Crystal	Symmetry	Case	Functional	Remark	Result
Pt₉Si₄	C2/m	(100) facet	ML-RPBE	-	O adsorption energy (RPBE) 0.4 eV
InGaAs₂–Ba₀.₆Si₀.₄O₁.₄ interface	-	-	ML-r2SCAN with hybrid band edges	a learned potential made the glass; this method failed a lab check	electron barrier height 2.9 eV
Li3UCl6	P4/nmm	-	ML-r2SCAN+U	-	predicted band gap 2.1 eV
B₁₅Mn₅Sc₆Ti₉	Pca2₁	-	ML-r2SCAN meta-GGA	-	shear modulus μ 132 GPa
AsO₅Pa	C2/c	(010) facet	ML-r2SCAN meta-GGA	-	surface energy γ 0.7 J/m²
amorphous Ge56Te44	-	-	ML-r2SCAN+rVV10	a learned potential made the glass	volumetric mass density 5.5 g cm⁻³
orthorhombic Cs₂S₃(110)/fcc Cu(111) interface, lattice match 2	-	-	ML-r2SCAN+rVV10	this method failed a lab check	work of separation per unit area 0.8 J/m²
B₄BiGa₃O₁₂	R32	-	ML-r2SCAN meta-GGA	-	electronic contribution to the dielectric constant from r2SCAN 3.7
Ag₄CoNi₃Sn₃W	P6₃/mmc	-	ML-r2SCAN meta-GGA	-	shear modulus μ 43 GPa
RuAl(110) on top of PbWO₄(101) (scheelite type)	-	-	ML-r2SCAN+rVV10 with HSE06 band edges	-	n-type SBH 1.8 eV
melt-quenched amorphous Si–H (90 at.% Si and 10 at.% H, 2.167 g/cm3)	-	-	ML-r2SCAN+rVV10	a learned potential made the glass	Young's modulus E 101 GPa
orthorhombic Bi₂O₅Si	Cmc2₁	Cl(O) center	ML-DD-RSH-CAM	further charges may be stable	trap level Et − Ev (0/+) 4.8 eV